Machine-learning estimates, not calculations

The Fe$_\text{i}$-Se$_\text{O}$ associate in monoclinic HfO$_{2}$ (space group P2$_{1}$/c) was studied in surrogate HSE06, where its association energy (isolated defects minus complex) for neutral pair from neutral constituents equals 0.45 eV.